| crystal | symmetry | functional | stiffness matrix element C11 [GPa] |
|---|---|---|---|
| cubic Fe7InN2 | No. 225 | ML-DFT-r2SCAN | 292 |
| cubic MgCoCr4Se8 | No. 216 | ML-DFT-r2SCAN | 106 |
| Hf3Rh4Ge2Si2 | Immm | ML-DFT-r2SCAN | 297 |
| monoclinic SiBiS4 | No. 10 | ML-r²SCAN+rVV10 | 92 |
| monoclinic NiSn2Te3 | No. 11 | ML-r²SCAN+rVV10 | 48 |
| AuLaSe2 | R-3m | ML-DFT-r2SCAN | 62 |
| monoclinic Sm2NbVC4 | No. 10 | ML-DFT-r2SCAN | 359 |
| Nb5Fe3Cu3Ir | Cmcm | ML-DFT-r2SCAN | 273 |
| rhombohedral YbMnCu8Ag6Au27 | No. 166 | ML-DFT-r2SCAN | 189 |
| monoclinic Ca3Au2Ge4 | No. 12 | ML-DFT-r2SCAN | 107 |
| orthorhombic RbClO4 | - | ML-DFT-r2SCAN | 25 |
| orthorhombic RhZn5Al6 | No. 71 | ML-DFT-r2SCAN | 156 |